ML-r²SCAN gives a hexagonal strontium fluoride(10$\bar{1}$3) slab (P6$_3$mc, #186) (from the bulk band edges) an ionisation energy of 7.89 eV.

ML-r²SCAN predicts that monoclinic La$_8$NiAl$_2$ (C2/m, #12) has a plasma energy of 2.28 eV.